ML-r²SCAN gives a neutral O vacancy in MgNiMo2O6 (Cm) (O-rich) an E_form of 4.7 eV. ML-r²SCAN predicts that V_Au[0] in Pd3Au2 (R-3) (gold chemical potential at its upper limit) has an E_form of 1.2 eV. ML-r²SCAN predicts that V_La[0] in LaNbS4 (C2/c) (lanthanum chemical potential at its upper limit) has an E_form of 8.7 eV. ML-r²SCAN predicts that V_N[0] in In3WN5 (Pnma) (nitrogen chemical potential at its upper limit) has an E_form of 1.2 eV. ML-r²SCANh gives V_N[0] in ScAl2Zn6P3N12 (Aem2) (nitrogen chemical potential at its upper limit) an E_form of 3.6 eV. ML-r²SCAN gives V_O[0] in Sc7Bi(NO4)8 (C2/m) (oxygen chemical potential at its upper limit) an E_form of 1.1 eV. ML-r²SCAN gives V_Al[0] in ordered In0.25Al0.75N (P-43m) (aluminum chemical potential at its upper limit) an E_form of 9.5 eV. ML-r²SCAN+U gives V_O[0] in MgNiN4O12 (P-1) (oxygen chemical potential at its upper limit) an E_form of 1.4 eV. ML-r²SCAN gives a neutral Li vacancy in LiZnAs (P63/mmc) (Li-rich) an E_form of 1.3 eV. ML-r²SCAN gives V_Mg[0] in MgTa2O6 (magnesium tantalate) (Pbcn) (magnesium chemical potential at its upper limit) an E_form of 10.3 eV. ML-r²SCAN+rVV10 predicts that a neutral V vacancy in VSe2 (P-3m1) (V-rich) has an E_form of 3.9 eV. ML-r²SCAN predicts that V_Al[0] in Cu3AlSi4 (C2) (aluminum chemical potential at its upper limit) has an E_form of 1.4 eV. ML-r²SCAN+rVV10 predicts that V_Ag[0] in Ag6HfCl12 (R-3) (silver chemical potential at its upper limit) has an E_form of 1.2 eV. ML-r²SCAN+rVV10 predicts that a neutral Lu vacancy in LuPt2Cu3 (P1) (Lu-rich) has an E_form of 4.3 eV. ML-r²SCAN gives V_Te[0] in Ti6Te5 (C2/m) (tellurium chemical potential at its upper limit) an E_form of 3.6 eV. ML-r²SCAN predicts that V_O[0] in Na5MoO4N (Cmcm) (oxygen chemical potential at its upper limit) has an E_form of 5.2 eV.